Learned estimates of DFT results for real and hypothetical materials (not simulated directly)

Formula & Space group & System & Theory & Result \\
\hline
C2 Hf1 Nb1 & No. 166 & (10-14) surface & an ML model of the study of adsorption in HSE06 (starting from r2SCAN's structures) & adsorption energy of O by HSE06 0.4 eV \\
Ru1 Sb6 Y3 & No. 14 & (010) surface & ML-RPBE & adsorption energy of H by RPBE -0.2 eV \\